Estimated by a model fitted to DFT

At the estimated r²SCAN+rVV10 level, cubic ScAs(100)/GaSe(0001) (P-6m2) (remark: this method failed a lab check: work of separation) shows a work of separation per unit area of 0.27 J/m².
According to estimated r²SCAN+rVV10, tetragonal Ta2Si(112)/orthorhombic IrSi(101) has a work of separation per unit area of 4.14 J/m².
At the estimated r²SCAN+rVV10 level, trigonal TiSe2(0001)/cubic NaBr(100) (remark: this method failed a lab check: work of separation) shows a work of separation per unit area of 0.23 J/m².
According to estimated r²SCAN+rVV10, R-3c Ni3C(01-12) on P63/mmc PtSn(10-10) has a work of separation per unit area of 2.98 J/m².